Estimates, from a fitted model

# ML-estimated lattice constant c [nm]; ML-estimated bulk modulus [GPa]; ML-estimated polycrystalline shear modulus [GPa]; ML-estimated highest Raman-active frequency [wavenumbers]; ML-estimated tensile modulus [GPa]
LaB2Ge3 [#191]: 0.72, 109, 64, 637, 160
Ti4CuBi2 [I4/mcm]: 0.51, 94, 45.5, 320, 120
BaP3Au [#107]: 1.26, 64, 32.5, 403, 80
SrFe0.79Co1.21As2 [#139]: 1.26, 65, 38.7, 282, 100
ZrSc10V2 [#139]: 0.97, 62, 30.3, 248, 78
Ba2SiCl2O3 [#79]: 0.91, 48.9, 23.2, 966, 59
Ba2Ta3KO10 [#123]: 1.61, 101, 63, 878, 160
K2Sn5 [#127]: 1.09, 20.8, 10.1, 187, 26
TmNi6Ge6 [P6/mmm]: 0.79, 150, 73, 327, 190
Cu3Sn0.06Sb0.94S4 [I-42m]: 1.09, 72, 26.7, 336, 70
Ti6Al5.96Pd1.04 [#166]: 1.42, 118, 68, 389, 170
Sc0.97Lu0.03 [#194]: 0.68, 56, 30.3, 233, 77
Ce(MnAs)2 [#139]: 0.88, 65, 36.8, 239, 90
Ag3MoClO4 [#129]: 0.66, 56, 10.7, 809, 29
NdNiPO [#129]: 0.87, 115, 49.6, 482, 130
BeWN2 [#194]: 1.00, 299, 198, 896, 470
BeBi [#186]: 0.69, 53, 30.2, 426, 74
K2Be3SnAs4 [#164]: 1.19, 43.3, 28.8, 562, 69
YNi2.76Co0.24O2 [#191]: 0.61, 165, 65, 506, 170
BaRu2Zn10 [#134]: 0.67, 86, 45.8, 264, 120
CuOsF6 [R-3]: 1.31, 25.0, 14.4, 602, 36
CsVNi3 [#194]: 0.89, 55, 24.9, 315, 66
CaNi2Ge2 [I4/mmm]: 1.01, 89, 40.1, 253, 100
HfSi2Au2 [#139]: 1.10, 152, 48.6, 424, 130